monoclinic PrEr$_3$S$_6$ (P2$_1$/m) was studied in ML-r²SCAN shifted to the HSE06 gap, where its direct absorption at 589 nm equals 0.0 per μm. HgLa (Pm$\bar{3}$m) was studied in ML-optB86b-vdW, where its net moment equals 0.001 μB per atom. Mn$_{3}$O$_{24}$P$_{6}$SnTe$_{2}$ (R3) was studied in ML-r²SCAN+U shifted to the HSE06 gap, where its Abbe number equals 20.4. rhombohedral Bi$_{2}$GeTe$_{4}$(0001) covered by cubic LaTe(100) was studied in ML-r²SCAN+rVV10, where its interface dipole equals -1.44 eV. Tl2NiH4IrPd12 (Cm) was studied in ML-r2SCAN, where its reflectance (650 nm) equals 62.9 %. Within ML-r²SCAN+rVV10, Cs2Zn7Hg7Te16 (Cm) (at 300 K) is found to have a four phonon percent of heat carrying phonons scattering of 25.3. Within ML-r2SCAN, Ga$_{4}$Rh$_{3}$Sr$_{2}$ (Fmmm) is found to have an interband ε2 (3 eV) of 9.6. Within ML-r²SCAN+rVV10, Cl$_{6}$HfSn (R$\bar{3}$) is found to have a gap slope with pressure of -126 meV/GPa. CuIr$_{2}$Si$_{4}$ (Cmcm) was studied in ML-r2SCAN, where its hydrostatic bulk modulus equals 191 GPa. Within ML-r2SCAN, Bi$_{3}$Hf$_{4}$Pd$_{6}$Sc$_{2}$ (P1) is found to have a cohesive energy of 5.00 eV/atom. Within ML-r²SCAN+rVV10, BaIn$_{2}$Sb$_{4}$ (P2$_{1}$/c) is found to have a vibrational free energy (1000 K) of -535 meV/atom. Within ML-r2SCAN, a neutral Nd vacancy in SrNd2Os3Ge9 (Fmm2) (remark: 4f moments left out) is found to have a change of the net moment by a vacancy of -0.002 μB. Within ML-r²SCAN+rVV10 with HSE06 band edges, cubic ScAl$_{3}$(110) on t-ZrO$_{2}$(101) (remark: this method failed a lab check) is found to have a hole barrier of 4.49 eV. Within ML-r2SCAN, Ge$_{2}$Ni$_{3}$Pd$_{3}$ (Immm) is found to have a states at Fermi level of 0.439 per eV per atom. CaGa$_{6}$Ge$_{4}$Rh$_{8}$Sc$_{2}$ (P$\bar{6}$m2) was studied in ML-r2SCAN, where its elastic constant (C12) equals 115 GPa. Within ML-r²SCAN shifted to the HSE06 gap + spin-orbit coupling, BaBr$_{6}$Ca$_{2}$I$_{3}$K$_{3}$ (I4/mmm) is found to have a Abbe number of 27.9.